Sc$_{2}$SrSiO$_{6}$ (No. 12) / ML-r2SCAN / electron effective mass: 2.3 mₑ